At the ML-r²SCAN with HSE06 band edges level, HfRh3 on ZnSe(110) (remark: this method failed a lab check) shows an electron barrier of 0.78 eV. At the ML-DFT (r2SCAN) level, monoclinic S₅Sb₂Te (space group #11) shows a mean linear thermal expansion at 300 K of 21.2 ppm/K. According to ML-DFT (r2SCAN), the (01-1) surface of FeTaO4 (space group P-1) (from the bulk band edges) has an ionization energy of 7.47 eV. At the ML-hybrid DFT (HSE06) level, the (30-1) surface of BaZnO2 (space group Pm) (from the bulk band edges) shows an ionization energy of 5.27 eV.